Calculated results with some random noise added

gallium nitride GaN, arsenic–calcium complex (As_N–Ca_Ga) / approximate HSE06 (remark: As_N–Ca_Ga(+4) can rearrange into a lower defect; As_N–Ca_Ga(+4) may not be converged; As_N–Ca_Ga can rearrange into a lower defect; the host may rearrange around As_N–Ca_Ga(+4)) / binding energy (positive if they attract) (As_N(+1) + Ca_Ga(+1) + 2 h⁺ → As_N–Ca_Ga(+4)): 2.09 eV
4H-SiC (space group P63mc), Mg on Si's site next to interstitial H / approximate HSE06 / binding energy (positive if they attract) (Fermi level at the conduction band's bottom): -0.46 eV
HfO2 (space group Pca21), Sr on Hf's site next to a vacancy of O / approximate HSE06 / binding energy (positive if they attract) (Sr_Hf(-2) + v_O(0) → Sr_Hf–v_O(-2)): 0.26 eV
diamond cubic Si (space group Fd-3m), As on Si's site next to Sb on Si's site / approximate HSE06 / binding energy (positive if they attract) (between neutral defects): 0.23 eV